# Neural-network predictions for materials that may not exist

formula & space group & case & theory & remark & result \\
\hline
LiAgIn2S4 & I-4 & - & ML-hybrid DFT (HSE06) & - & predicted band gap E_g 2.28 eV \\
Br₄CaCsK & I4mm, #107 & - & ML-r²SCAN+rVV10 & - & hole mass 3.24 mₑ \\
Re on β-Ga2O3(001) & - & - & ML-DFT (r2SCAN) & - & interfacial energy γ 2.40 J/m^2 \\
MgGa12Al7 & Cmcm & - & ML-DFT (r2SCAN) & - & ω_p 6.03 eV \\
CdTe₀.₆₂₅Se₀.₃₇₅/AlSb heterojunction on a (110) CdTe substrate & - & - & ML-HSE06 + spin-orbit coupling & this method failed a lab check & valence band discontinuity ΔE_v (positive if higher in CdSe₀.₃₇₅Te₀.₆₂₅) -0.67 eV \\
O₇PbSi₃ & P2₁/m, #11 & Cu interstitial (Cuᵢ) & ML-DD-RSH-CAM & further charges may be stable & (0/-1) level relative to the valence band maximum 5.86 eV \\
Cs₃F₉MgPb₂ & Ama2, #40 & - & ML-DFT (r2SCAN) & - & predicted band gap E_g 4.78 eV \\
Si/Ge₀.₀₃₁₂₅Si₀.₉₆₈₇₅ heterojunction on a (001) Si₀.₇₅Ge₀.₂₅ substrate & - & - & ML-HSE06 + spin-orbit coupling & this method failed a lab check & valence band discontinuity ΔE_v (positive if higher in Si) -0.02 eV \\
Ac₂AsTe(100) & P4/nmm, #129 & - & ML-DFT (r2SCAN) & - & workfunction 2.63 eV \\
As₂NiPd₃Sc₄ & Imm2, #44 & neutral vacant Ni site (Va_Ni), μ_Ni at the Ni-rich limit & ML-DFT (r2SCAN) & - & E_f 0.84 eV \\
amorphous Al₀.₅₂Ba₀.₂₄B₀.₁₄Mg₀.₁O₀.₆₈N₀.₄₃ & - & - & ML-r²SCAN with HSE06's shift & a learned potential made the glass; this method failed a lab check & predicted optical gap E_opt from Tauc extrapolation 3.88 eV \\
C4H6LiTi3O6 & P-1 & - & ML-r²SCAN+rVV10 & - & effective mass of electrons 10.0 mₑ \\
a-B₀.₉Al₀.₁O₁.₅/Ga₂AsP & - & - & ML-r²SCAN with hybrid band edges & a learned potential made the glass; this method failed a lab check & conduction-edge offset (barrier for electrons) 3.86 eV \\
CsCu₂F₁₂Tl₃ & Pbam, #55 & - & ML-r²SCAN+U & - & compression modulus 56 GPa \\
NbS2Br2 & C2/m & Ti on Nb's site & an ML model of the study of a defect (r²SCAN+rVV10, against HSE06's band edges) & further charges may be stable & defect formation energy E_f (E_F at midgap, most favorable chemical potentials) 0.21 eV \\
In₀.₉₃₇₅Al₀.₀₆₂₅As₀.₇₅Sb₀.₂₅/Ga₀.₉₃₇₅In₀.₀₆₂₅Sb heterojunction on a (001) In₀.₈₇₅Ga₀.₁₂₅As substrate & - & - & ML-HSE06 + spin-orbit coupling & this method failed a lab check & valence band discontinuity ΔE_v (positive if higher in In₀.₉₃₇₅Al₀.₀₆₂₅As₀.₇₅Sb₀.₂₅) -0.39 eV \\
monolayer SnS2 on WSi2(110) & - & - & ML-r²SCAN+rVV10 & - & work of separation without relaxation 3.17 J/m^2 \\
InO₁₈Sb₄V₅ & P2₁/c, #14 & - & ML-r²SCAN+U & - & ΔH_f -2.04 eV per atom \\
C₁₁H₁₆BrClNOPt & P-1, #2 & - & ML-r²SCAN and r²SCAN+rVV10 & - & static ε_r 3.92 \\
Zn(0001)/rock salt-structured LiF(001) interface & - & - & ML-r²SCAN+rVV10 & this method failed a lab check & work of separation 0.28 J/m^2 \\
NbSe₂/WSSe monolayer (Se side down) & - & - & ML-r²SCAN+rVV10 & - & work of separation without relaxation 0.32 J/m^2 \\
ZrNi₃/Si(001) stack, with Sn segregated at the interface & - & - & ML-DFT (r2SCAN) & - & interfacial energy γ 0.39 J/m^2 \\
In₀.₈₁₂₅Ga₀.₁₈₇₅As₀.₆₈₇₅P₀.₃₁₂₅/Cd₀.₅₆₂₅Mg₀.₄₃₇₅S₀.₆₈₇₅Te₀.₃₁₂₅ heterojunction on a (001) In₀.₅Al₀.₅As₀.₇₅Sb₀.₂₅ substrate & - & - & ML-HSE06 + spin-orbit coupling & this method failed a lab check & conduction band discontinuity ΔE_c (positive if higher in Cd₀.₅₆₂₅Mg₀.₄₃₇₅S₀.₆₈₇₅Te₀.₃₁₂₅) 0.61 eV \\
Fr₂GeOS₂(10-1) & C2/m, #12 & - & ML-DFT (r2SCAN) & - & surface formation energy 0.12 J/m^2 \\
BiCaO₆SrY & P-1, #2 & - & ML-r²SCAN+rVV10 & - & ΔH_f -2.73 eV per atom \\
C₁₀O₃₅Pb₆Rb₁₀Ti₄ & P-4m2, #115 & - & ML-DFT (r2SCAN) & - & effective mass of electrons 4.1 mₑ \\
amorphous Hf54Lu20Al13Si13 oxide & - & - & ML-r²SCAN+rVV10 & a learned potential made the glass & density (d) 7.86 g/cm³ \\
a-SiO₂/a-HfO₂ heterostructure with a ternary oxide interlayer of 50 cation% Sm and 50 cation% Sr & - & - & ML-DFT (r2SCAN) & a learned potential made the glass; this method failed a lab check; the HfO2 is largely crystalline & ΔVt -0.892 V \\
KLiTe & Pnma, #62 & Sr-on-K substitution (Sr_K), at the defect's most favorable μ limit & ML-r²SCAN+rVV10 with HSE06 band edges & further charges may be stable & ΔH_f (E_F = E_VBM + E_g/2) -0.19 eV \\
Ho2Tl2Hg3Te5S2 & P1 & neutral Ho vacancy, Ho-rich & ML-DFT (r2SCAN) & - & E_f 6.48 eV \\
MoO₂P & P-1, #2 & T = 300 K & ML-r²SCAN+U & - & κ_L (isotopically pure) 12.7 W m⁻¹ K⁻¹ \\
Zr₅₅Ir₃₉Ti₆ glass & - & - & ML-DFT (r2SCAN) & a learned potential made the glass & density (d) 10.98 g/cm³ \\